# Approximate values from a learned model for real and hypothetical materials (not calculations)

When InAl2N3 [Cmc21] (temperature: 300) is calculated with ML-r²SCAN+rVV10, the directionally averaged lattice thermal conductivity κ<sub>l</sub> at 300 K for a monoisotopic composition (Peierls–Boltzmann equation, r2SCAN) is 65 W m⁻¹ K⁻¹.
We ran ML-r²SCAN+rVV10 on CsLaSe<sub>2</sub> [R-3m, no. 166] (absolute temperature 300 K) and found that its lattice thermal conductivity κ<sub>l</sub> in the absence of isotopic disorder is 2.60 W m⁻¹ K⁻¹.
When Cd<sub>3</sub>SeS<sub>2</sub> [P-3m1, no. 164] is calculated with ML-DFT-r2SCAN, the directionally averaged lattice thermal conductivity κ<sub>l</sub> at 300 K for a monoisotopic composition (Peierls–Boltzmann equation, r2SCAN) is 1.81 W m⁻¹ K⁻¹.
When TlDySe<sub>2</sub> [R-3m, no. 166] (absolute temperature 300 K) is calculated with ML-r²SCAN+rVV10, the lattice thermal conductivity κ<sub>l</sub> in the absence of isotopic disorder is 1.59 W m⁻¹ K⁻¹.
When Sr2GdInO5 [Ima2] (at 300 K) is calculated with ML-DFT-r2SCAN, the lattice thermal conductivity κ<sub>l</sub> in the absence of isotopic disorder is 2.14 W m⁻¹ K⁻¹.
We ran ML-DFT-r2SCAN on K<sub>2</sub>TaSbO<sub>6</sub> [P23, no. 195] (temperature: 300) and found that its directionally averaged lattice thermal conductivity κ<sub>l</sub> at 300 K for a monoisotopic composition (Peierls–Boltzmann equation, r2SCAN) is 1.51 W m⁻¹ K⁻¹.
We ran ML-r²SCAN+U+rVV10 on Ba<sub>8</sub>Mn<sub>8</sub>O<sub>21</sub> [Pm, no. 6] (absolute temperature 300 K) and found that its lattice thermal conductivity κ<sub>l</sub> in the absence of isotopic disorder is 3.3 W m⁻¹ K⁻¹.
When K<sub>2</sub>SiRuS<sub>6</sub> [P2<sub>1</sub>, no. 4] (absolute temperature 300 K) is calculated with ML-r²SCAN+rVV10, the lattice thermal conductivity κ<sub>l</sub> in the absence of isotopic disorder is 0.76 W m⁻¹ K⁻¹.
When La<sub>3</sub>FeO<sub>6</sub> [Cmc2<sub>1</sub>, no. 36] (absolute temperature 300 K) is calculated with ML-r²SCAN+U, the lattice thermal conductivity κ<sub>l</sub> in the absence of isotopic disorder is 3.23 W m⁻¹ K⁻¹.
We ran ML-DFT-r2SCAN on TlScTiO<sub>4</sub> [I-4, no. 82] (absolute temperature 300 K) and found that its lattice thermal conductivity κ<sub>l</sub> in the absence of isotopic disorder is 1.37 W m⁻¹ K⁻¹.
When SnP<sub>2</sub>S<sub>6</sub> [R3, no. 146] (temperature: 300) is calculated with ML-r²SCAN+rVV10, the directionally averaged lattice thermal conductivity κ<sub>l</sub> at 300 K for a monoisotopic composition (Peierls–Boltzmann equation, r2SCAN) is 5.9 W m⁻¹ K⁻¹.
We ran ML-DFT-r2SCAN on Ca<sub>5</sub>La<sub>3</sub>Gd<sub>2</sub>Al<sub>15</sub>O<sub>35</sub> [P2<sub>1</sub>, no. 4] and found that its directionally averaged lattice thermal conductivity κ<sub>l</sub> at 300 K for a monoisotopic composition (Peierls–Boltzmann equation, r2SCAN) is 2.06 W m⁻¹ K⁻¹.